Estimated by a model fitted to DFT

formula  space group  system  method  result
zinc-blende GaSb  F-43m  F occupying one Sb site next to Al occupying one Ga site  ML-estimated HSE06  complex binding energy, Al_Ga(0) + F_Sb(+2) → Al_Ga–F_Sb(+2) 0.37 eV
α-Al2O3  -  one C atom in place of a host O atom in the first coordination shell of a single N interstitial  ML-predicted HSE06  pair binding energy (C_O(0) + N_i(-1) → C_O–N_i(-1)) 1.82 eV
monoclinic HfO2  -  B on Hf's site next to N on O's site  ML-HSE06  binding energy (positive if they attract) (B_Hf(-1) + N_O(-1) → B_Hf–N_O(-2)) 0.13 eV
beta-Ga2O3  C2/m  Al substituting for Ga directly beside the N interstitial  ML-HSE06  binding energy (positive if they attract) (between neutral defects) 0.06 eV
alpha-GaN  -  F on N's site next to interstitial Be  estimated HSE06  binding energy (positive if they attract) (F_N(0) + Be_i(+2) → F_N–Be_i(+2)) 0.7 eV
alpha-quartz SiO2  -  Fe on Si's site next to interstitial K  ML-estimated HSE06  binding energy (positive if they attract) (Fe_Si(-1) + K_i(-1) → Fe_Si–K_i(-2)) 0.04 eV
rutile SnO2  -  nearest-neighbour pair of C at a site normally held by Sn and substitutional Ba on the Sn site  surrogate HSE06  binding energy for Ba_Sn(0) + C_Sn(+1) → Ba_Sn–C_Sn(+1) 2.05 eV
wurtzite ZnO  P63mc  one Zr atom in place of a host Zn atom paired with Li occupying one Zn site at nearest-neighbour distance  surrogate HSE06  binding energy (positive if they attract) (Fermi level at the valence band's top) 0.98 eV
zinc-blende GaAs  F-43m  H_i-H_i complex  surrogate HSE06  binding energy (positive if they attract) (Fermi level at the valence band's top) 0.08 eV
diamond-cubic Ge  -  Zn substituting for Ge next to a V_Ge vacancy  ML-HSE06  equilibrium binding energy at the conduction band's bottom -0.1 eV
Hf0.5Zr0.5O2 in hafnia's polar orthorhombic form, with Hf and Zr in alternate (001) planes  -  Zr vacancy beside an Al_Zr substitution  ML-predicted HSE06  stabilization energy of the pair in Al_Zr(0) + v_Zr(0) → Al_Zr–v_Zr(0) 1.13 eV
monoclinic ZrO2  P21/c  Nb atom occupying a Zr site paired with Se in place of one O atom  estimated HSE06  binding energy of the -2 complex 0.45 eV